# Values estimated by a neural network for known or invented materials

When Pd4Co3I2 (P-3m1) is calculated with ML-LDA, the estimated bandgap energy is 0.00 eV.

When the GaN (000-1)–YS interface is calculated with ML-r²SCAN, the γ_int is 0.70 J m-2.

When Ta/Mn site exchange in Ta3Mn3WC7 (P2_1/m) (charge: 0) is calculated with ML-r²SCAN, the formation energy of a close antisite pair is 0.20 eV.

We ran an ML model of a learned potential on amorphous Al0.52Si0.48O1.12N0.41 and found that its density is 2.77 g/cm³.

We ran ML-r²SCAN on LuHf2LiRu2Ir2 (R-3m) and found that its enthalpy of formation is -0.76 eV atom⁻¹.

When amorphous Fe54Co40B6 (at.%) is calculated with ML-r²SCAN (remark: a learned potential made the glass), the density is 8.02 g/cm³.

We ran ML-r²SCAN on Os and Hf on each other's sites in YHfRe3Os (P63mc) (charge: 0) and found that its formation energy of a close antisite pair is 2.59 eV.

When Mn2TaO6 (P4_2nm) is calculated with ML-r²SCAN, the conduction-band effective mass is 2.01 mₑ.

We ran ML-r2SCAN+rVV10 with HSE06 band edges on Pm-3m LaPd3(110) on I-4 Cu2ZnSnS4(001) (remark: this method failed a lab check) and found that its electron barrier height is 0.42 eV.

We ran ML-r2SCAN+rVV10 on the NiAl (110)/ML HfS2 contact and found that its work per unit area to rigidly separate the interface is 0.57 J m-2.

When a neutral Pd vacancy in LuPd2Ga3 (P6/mmm) (Pd-rich) is calculated with ML-r²SCAN, the formation energy is 1.55 eV.

When CsLi2In2GeS (F-43m) is calculated with ML-r2SCAN+rVV10, the free-carrier plasma frequency is 3.42 eV.